Ta3Mn3Ga2Ge10 (Pm); ML-r²SCAN; bulk modulus 107 GPa
LaCuTaAs2 (P4/nmm); ML-r²SCAN; bulk modulus 112 GPa
Ba-Co-Pt compound Ba₆Co₂Pt (P3̄1m, trigonal); ML-r²SCAN; bulk modulus 14 GPa
Ca₈GaCu₈Au₇C₁₄N₂ (I4̄m2, tetragonal); ML-r²SCAN; bulk modulus 109 GPa